# Predictions of a model fitted to DFT for known or invented materials (not first-principles results)

With ML-r²SCAN, we obtain for Lu₃FeCo₂C₃ in P4̄m2 a density ρ of 10 g/cm³.
With ML-r²SCAN, we obtain for CrIr₂Zn₈ in Immm a Pugh ratio (K/G) of 2.6.